At the ML-r2SCAN level, Al6Au12Cd [R-3] shows an RMS Fermi velocity of 9 ×10⁵ m/s.
According to ML-r2SCAN+rVV10, Bi7NiMnLa7 [Imm2] has an RMS Fermi velocity of 2.5 ×10⁵ m/s.